NiPdIn4 (I4/mcm), In migration by the vacancy mechanism, path: the easiest by ML-r²SCAN on a learned potential's paths => migration barrier 0.54 eV
SnCu2GeS4 (I-42m), neutral S vacancy, S-rich by ML-DFT-r2SCAN => defect formation energy 1.63 eV